Rough figures, taken from calculations and perturbed at random

When the 0 state of interstitially diffusing Cr in HfO2 (polar orthorhombic, unpaired electrons: 2) is calculated with approximate HSE06 (remark: If the spin changes on the way, to 4 unpaired electrons, the barrier in r2SCAN could be as low as 1.75 eV; If the spin changes on the way, to 4 unpaired electrons, the barrier in HSE06 could be as low as 1.60 eV), the hopping barrier for long-range diffusion (along [0 0 1]) is 2.64 eV.